Estimates, from a fitted model

ML-estimated band-gap energy [electronvolts]:
Cs4Zr3Se9.8Te4.2 1.50
terbium gallium sulfide Tb3Ga5S12 2.61
KAg3S2 1.29
Cs3B6ClO10 6.76
Cs0.5Rb0.5BaAsS4 2.86
magnesium cadmium arsenide Mg2CdAs2 1.09
Cs2Sn0.9In0.1I5.91 1.21
Ba0.95Sr0.05SiN2 4.02